Machine-learning estimates, not calculations

## V2O5(001) [P21/m] deposited on SrS(100) [Fm-3m]
ML-r2SCAN+rVV10 results
ideal work of separation: 0.51 J m⁻²

## V(100) [Im-3m] deposited on Nb3Si2(100) [P4/mbm]
ML-r2SCAN+rVV10 results
ideal work of separation: 4.86 J m⁻²

## Y5Ge3(0001) [P63/mcm] deposited on ScNi2(111) [Fd-3m]
ML-r2SCAN+rVV10 results
ideal work of separation: 3.23 J m⁻²

## Zr(0001)/MgTiO3(10−14) stack
ML-r2SCAN+rVV10 results
remark: this method failed a lab check: a work of adhesion's change between two substrates
ideal work of separation: 2.06 J m⁻²

## Cu(111) [Fm-3m] deposited on Pr2O2S(0001) [P-3m1]
ML-r2SCAN+rVV10 results
remark: this method failed a lab check: work of separation
ideal work of separation: 1.08 J m⁻²

## Ca(001)/baddeleyite-type HfO2(001) stack
ML-r2SCAN+rVV10 results
remark: this method failed a lab check: a work of adhesion's change between two substrates
ideal work of separation: 1.76 J m⁻²

## VFeSb(110) [F-43m] deposited on CuGaO2(01-12) [R-3m]
ML-r2SCAN+rVV10 results
ideal work of separation: 1.29 J m⁻²

## Al2O3(100) [C2/m] deposited on BiInO3(100) [Pna21]
ML-r2SCAN+rVV10 results
ideal work of separation: 1.03 J m⁻²

## Mg(10-11) [P63/mmc] deposited on MoO2(100) [P21/c]
ML-r2SCAN+rVV10 results
ideal work of separation: 1.89 J m⁻²

## Th(100) [Fm-3m] deposited on AgInSe2(103) [I-42d]
ML-r2SCAN+rVV10 results
remark: this method failed a lab check: work of separation
ideal work of separation: 2.45 J m⁻²

## Pnma TiSi(110) on P-3m1 Sm2O2S(01-11)
ML-r2SCAN+rVV10 results
remark: this method failed a lab check: work of separation
ideal work of separation: 1.07 J m⁻²

## CuPd(110)/SrO(110) stack
ML-r2SCAN+rVV10 results
remark: this method failed a lab check: a work of adhesion's change between two substrates
ideal work of separation: 1.51 J m⁻²

## Pt3Sn(111)/YPO4(100) stack
ML-r2SCAN+rVV10 results
remark: this method failed a lab check: a work of adhesion's change between two substrates
ideal work of separation: 0.73 J m⁻²

## Fm-3m Ca(100) on Pm-3m TlCl(110)
ML-r2SCAN+rVV10 results
remark: this method failed a lab check: work of separation
ideal work of separation: 0.99 J m⁻²

## Ra(110) [Im-3m] deposited on TbZn(110) [Pm-3m]
ML-r2SCAN+rVV10 results
ideal work of separation: 1.38 J m⁻²

## V(100) [Im-3m] deposited on Cu2ZnSnS4(100) [I-4]
ML-r2SCAN+rVV10 results
remark: this method failed a lab check: work of separation
ideal work of separation: 3.69 J m⁻²

## Ru(0001)/α-cristobalite-type SiO2(111) stack
ML-r2SCAN+rVV10 results
remark: this method failed a lab check: a work of adhesion's change between two substrates
ideal work of separation: 1.03 J m⁻²

## Ag3Sn(100) [Pmmn] deposited on Nb6C5(11-1) [C2/m]
ML-r2SCAN+rVV10 results
ideal work of separation: 2.68 J m⁻²

## Fm-3m Cu(110) on R-3m BaTiF6(11-20)
ML-r2SCAN+rVV10 results
remark: this method failed a lab check: work of separation
ideal work of separation: 0.44 J m⁻²

## TiAlN2(001) [P4/mmm] [rock salt (100)] deposited on InSe(0001) [P-6m2]
ML-r2SCAN+rVV10 results
remark: this method failed a lab check: work of separation
ideal work of separation: 0.82 J m⁻²

## CaAg(010) [Cmcm] deposited on NiAs(10-11) [P63/mmc]
ML-r2SCAN+rVV10 results
ideal work of separation: 2.06 J m⁻²

## HgIn(01-12) [R-3m] deposited on ZrN(100) [Fm-3m]
ML-r2SCAN+rVV10 results
ideal work of separation: 1.4 J m⁻²

## NiB(010) [Cmcm] deposited on HoTl(100) [Pm-3m]
ML-r2SCAN+rVV10 results
ideal work of separation: 3.15 J m⁻²

## ZrW2(100) [Fd-3m] deposited on Ga2AsP(112) [P-4m2] [zincblende (110)]
ML-r2SCAN+rVV10 results
remark: this method failed a lab check: work of separation
ideal work of separation: 3.44 J m⁻²

## Bi4Se3(0001) [R-3m] deposited on CoSi(100) [P213]
ML-r2SCAN+rVV10 results
ideal work of separation: 0.94 J m⁻²

## ThSe(100) [Fm-3m] deposited on ScN(100) [Fm-3m]
ML-r2SCAN+rVV10 results
remark: this method failed a lab check: work of separation
ideal work of separation: 0.71 J m⁻²

## YB2(10-11) [P6/mmm] deposited on LaSn3(110) [Pm-3m]
ML-r2SCAN+rVV10 results
ideal work of separation: 2.17 J m⁻²

## CuPd(110)/CoSi2(111) stack
ML-r2SCAN+rVV10 results
remark: this method has passed no lab check, and failed one on pairs that react
ideal work of separation: 3.69 J m⁻²

## P-3m1 SnS2(0001) on R-3m AgScO2(11-20)
ML-r2SCAN+rVV10 results
ideal work of separation: 0.46 J m⁻²

## R-3m B(01-12) on Fm-3m YN(100)
ML-r2SCAN+rVV10 results
ideal work of separation: 2.72 J m⁻²

## InTe(100) [Fm-3m] deposited on LiZnN(100) [F-43m]
ML-r2SCAN+rVV10 results
remark: this method failed a lab check: work of separation
ideal work of separation: 0.69 J m⁻²

## ZrSi(001) [Cmcm] deposited on Ta3N5(001) [Cmcm]
ML-r2SCAN+rVV10 results
remark: this method failed a lab check: work of separation
ideal work of separation: 3.28 J m⁻²